Estimates for ideal, clean interfaces

At the estimated r²SCAN+rVV10 level, a Ca₃SnO(110) (Pm3̄m)/KH(110) (Fm3̄m) junction shows a work per unit area to separate the interface into two free surfaces of 0.74 J/m2.